LaZnBe (Cmcm, #63) / ML-r2SCAN meta-GGA / interband contribution to ε2 at 0.75 eV: 44.9